Neural-network predictions for possibly hypothetical materials:

ML-hybrid DFT (HSE06) run on triclinic N4 S1 Se1 Sr8 (P-1) finished: estimated band-gap energy = 1.45 eV
ML-hybrid DFT (HSE06) run on orthorhombic Cs4 Cu1 Li1 O3 (Immm) finished: estimated band-gap energy = 2.39 eV
ML-hybrid DFT (HSE06) run on monoclinic Be1 Ge1 K2 Rb4 (C2/c) finished: estimated band-gap energy = 0.00 eV
ML-hybrid DFT (HSE06) run on monoclinic N1 O6 Ta3 (Cm) finished: estimated band-gap energy = 3.41 eV